Surrogate-model predictions

I4/mmm TiAl3(112) on Fdd2 TiP2S6(100) by estimated r2SCAN+rVV10 (remark: this method failed a lab check: work of separation) -> separation work 1.09 J m⁻²